# Neural-network predictions for possibly hypothetical materials (not first-principles results)

At the ML-HSE06 with spin–orbit coupling level, the SiGe (Ge content 21.875%)–SiGe (Ge content 84.375%) heterointerface on a (110) Si substrate (remark: this method failed a lab check) shows a band offset VBM(first layer) − VBM(second layer) of -0.7 eV.
According to ML-HSE06 with spin–orbit coupling, In0.1875Ga0.8125P/Zn0.5625Cd0.4375S0.8125Te0.1875 on GaAs(001) (remark: this method failed a lab check) has a band offset VBM(first layer) − VBM(second layer) of 0.4 eV.
According to ML-HSE06 with spin–orbit coupling, the GaAs–AlGaSb (Al content 62.5%) heterointerface on a (001) GaAs substrate (remark: this method failed a lab check) has a band offset VBM(first layer) − VBM(second layer) of -0.9 eV.
At the ML-HSE06 with spin–orbit coupling level, the InGaAs (In content 56.25%)–AlAsSb (Sb content 43.75%) heterointerface on a (110) InP substrate (remark: this method failed a lab check) shows a band offset VBM(first layer) − VBM(second layer) of 0.1 eV.
At the ML-HSE06 with spin–orbit coupling level, the Ge–Al<sub>0.625</sub>Ga<sub>0.375</sub>As<sub>0.5</sub>P<sub>0.5</sub> heterointerface on a (001) GaAs substrate (remark: this method failed a lab check) shows a band offset VBM(first layer) − VBM(second layer) of 1.2 eV.
According to ML-HSE06 with spin–orbit coupling, the InGaAs (In content 37.5%)–AlGaSb (Al content 87.5%) heterointerface on a (001) GaSb substrate (remark: this method failed a lab check) has a band offset VBM(first layer) − VBM(second layer) of 0.0 eV.
According to ML-HSE06 with spin–orbit coupling, the In<sub>0.1875</sub>Ga<sub>0.8125</sub>As<sub>0.125</sub>Sb<sub>0.875</sub>–GaAsSb (Sb content 93.75%) heterointerface on a (001) GaAs<sub>0.0625</sub>Sb<sub>0.9375</sub> substrate (remark: this method failed a lab check) has a band offset VBM(first layer) − VBM(second layer) of 0.0 eV.
According to ML-HSE06 with spin–orbit coupling, the AlGaP (Al content 25%)–AlAsP (P content 25%) heterointerface on a (001) GaAs substrate (remark: this method failed a lab check) has a band offset VBM(first layer) − VBM(second layer) of 0.2 eV.